Properties predicted by machine learning for real and hypothetical materials.

[ML-HSE06] potassium bismuth oxide (K₄Bi₂O₅) [P1̄]: predicted band gap = 3.7 eV
[ML-r2SCAN+rVV10] YSc2P3S12 [R-3m] (remark: without LO-TO splitting): top zone-centre optical mode = 604 cm⁻¹
[ML-r2SCAN with hybrid band edges] Ge₇Sn/a-Si₀.₆Tm₀.₄O₁.₈ interface (remark: a learned potential made the glass; this method failed a lab check; 4f levels left out): conduction band lineup (Si₀.₆Tm₀.₄O₁.₈ measured from Ge₇Sn) = 3.9 eV
[ML-r2SCAN+rVV10] amorphous Al–Mg–Si–O (26.1 at.% Al, 13 at.% Mg, 2.9 at.% Si and 58 at.% O) (remark: a learned potential made the glass): gravimetric density = 3.0 g cm⁻³
[ML-r2SCAN] HfNi4Al [F-43m]: ρ(300 K) = 46 micro-ohm cm
[ML-r2SCAN] SbO(VO₄) [P2/c]: elastic shear modulus = 54 GPa
[ML-r2SCAN+D4] lanthanum titanium sulfide (La₂TiS₅) [Pnma]: elastic shear modulus = 40 GPa
[ML-r2SCAN] In₃Ga₁₀Ge₃N₁₁ [I4mm]: predicted band gap = 0.0 eV
[ML-r2SCAN] intermetallic La₈CoRhPd₂ [P2/m]: ωp = 2.3 eV
[ML-HSE06] amorphous GeSiS (atomic ratio Ge:Si:S = 29:18:53) (remark: a learned potential made the glass): predicted bandgap energy with band tails omitted = 2.4 eV
[ML-r2SCAN with HSE06 band edges] Ti₃AlC₂/Si(111) Schottky junction (remark: this method failed a lab check): φBn = 0.4 eV
[ML-r2SCAN+U] calcium iron oxide (Ca₂Fe₃O₈) [P1̄], at 300 K: lattice thermal conductivity κ_pure of isotopically pure material = 7 W m-1 K-1
[ML-r2SCAN] Y2Zn2Al [I41/acd]: predicted band gap = 0.0 eV
[ML-r2SCAN+rVV10] Tl₂SnGe₇SeS₁₀ [P6̄m2], neutral Ge monovacancy (V_{Ge}), Ge-rich: formation energy = 1.2 eV
[ML-r2SCAN] Ga2Ti5N3 [R-3m], neutral N vacancy, N-rich: formation energy = 3.8 eV
[ML-r2SCAN] Zr₅Cd₅P₈Se₈ [P3̄m1]: ωp = 1.8 eV
[ML-r2SCAN] beryllium tungsten nitride (BeWN₂) [Pnnm], (010) facet: surface energy σ = 2.0 J/m^2
[ML-r2SCAN+rVV10] Rb3NaCe2S6 [C2/m], (113) surface: ionization potential = 4.6 eV
[an ML model of a dielectric-dependent hybrid + spin-orbit coupling] LaSc₀.₇₅Lu₀.₂₅O₃/KNbO₃ heterojunction (substrate: Sr₀.₅Pb₀.₅SnO₃(001)) (remark: this method failed a lab check): conduction band lineup (KNbO₃ measured from LaSc₀.₇₅Lu₀.₂₅O₃) = -3.3 eV
[ML-r2SCAN+rVV10 with HSE06 band edges] Pa3̄ PtAs₂(110)/Aea2 Ge₂CN₄(100) interface: valence band lineup (PtAs₂ measured from Ge₂CN₄) = 1.5 eV
[ML-HSE06 + spin-orbit coupling] AlP/In₀.₄₃₇₅Al₀.₁₈₇₅Ga₀.₃₇₅As heterojunction (substrate: GaAs(001)) (remark: this method failed a lab check): conduction band lineup (In₀.₄₃₇₅Al₀.₁₈₇₅Ga₀.₃₇₅As measured from AlP) = 0.2 eV
[an ML model of the study of adsorption in HSE06+D4 (starting from r2SCAN's structures)] strontium cadmium silicide (Sr₃CdSi₂) [P2₁/c], (102̄) facet: HSE06+D4 adsorption energy of sulfur = -2.5 eV
[ML-r2SCAN with HSE06 band edges] NbH₂/InGaP₂(001) Schottky junction (remark: this method failed a lab check): φBn = 0.8 eV
[ML-r2SCAN] cesium scandium tantalum nitride (CsSc₃Ta₂N₅) [P3̄m1]: E_f = -1.5 eV per atom